Predictions of a model fitted to DFT (not first-principles results).

When H_i in BeO (P63mc, #186) is calculated with ML-r²SCAN with HSE06 band edges (remark: further charges may be stable), the transition level above valence band (+1/0) is 5.4 eV.
We ran ML-r²SCAN with HSE06 band edges on V_Cl in BaY2Ge2O7Cl2 (P-1, #2) (remark: further charges may be stable) and found that its transition level above valence band (+1/0) is 4.6 eV.
We ran ML-r²SCAN+D4 on the (30-31) La2CoGe3 surface (P6/mmm, #191) and found that its surface energy is 1.2 J/m².
We ran ML-r2SCAN on amorphous 55MgO·45SnO2 (remark: a learned potential made the glass) and found that its static dielectric constant is 13.
When neutral V_Rh in Mg16Rh9 (F-43m, #216) (Rh-rich growth conditions) is calculated with ML-r2SCAN, the formation energy is 0.4 eV.
When Zr2AlSn2BN2 (F222) is calculated with ML-r²SCAN+rVV10, the bulk modulus is 124 GPa.
When a crystalline RuV gate electrode on a-Al2O3 is calculated with ML-r2SCAN (remark: a learned potential made the glass; this method failed a lab check), the effective work function is 4.4 eV.
We ran ML-r2SCAN on LaSe in contact with Ge(111) and found that its interface energy is 0.5 J/m².
We ran ML-r2SCAN on amorphous B44Mo40W16 (remark: a learned potential made the glass) and found that its density is 10.4 g/cm³.
We ran ML-HSE06 on V_Se in Zn4MnSe5 (Cmcm, #63) (remark: further charges may be stable) and found that its transition level above valence band (+1/0) is 1.2 eV.
We ran ML-HSE06 on I on S's site in BaAs2S4 (P21/m) (remark: further charges may be stable) and found that its transition level above valence band (+1/0) is 1.4 eV.
We ran ML-r2SCAN on largely disordered CdTc on amorphous Al2O3 with 2 O/nm² between them (remark: a learned potential made the glass) and found that its unrelaxed work of separation is 1.8 J/m².